Neural-network predictions for materials that may not exist (not simulated directly).

## La₂Sn₅ on O-terminated diamond(111)
ML-r2SCAN with HSE06 band edges results
remark: this method failed a lab check
Φ_Bn: 4.45 eV

## Pt₂Ge on SiGe(001)
ML-r2SCAN with HSE06 band edges results
remark: this method failed a lab check
Φ_Bn: 0.83 eV

## Cr₃Ga on c-BN(001)
ML-r2SCAN with HSE06 band edges results
remark: this method failed a lab check
Φ_Bn: 3.23 eV

## CoGa3 on Si(001), with segregated O
ML-r2SCAN with HSE06 band edges results
remark: this method failed a lab check
Φ_Bn: 0.52 eV

## Ru₂B₃ on gallium antimonide (001)
ML-r2SCAN with HSE06 band edges results
remark: this method failed a lab check
Φ_Bn: 0.32 eV

## palladium on diamond(110)
ML-r2SCAN with HSE06 band edges results
remark: this method failed a lab check
Φ_Bn: 3.97 eV

## PtSn₂ on zinc selenide (001)
ML-r2SCAN with HSE06 band edges results
remark: this method failed a lab check
Φ_Bn: 1.15 eV

## cobalt on SiGe(110)
ML-r2SCAN with HSE06 band edges results
remark: this method failed a lab check
Φ_Bn: 0.71 eV